compound & method & remark & electron barrier [eV] \\
\hline
MoIr on AlN(000-1) & ML-r2SCAN with HSE06 band edges & this method failed a lab check & 2.5 \\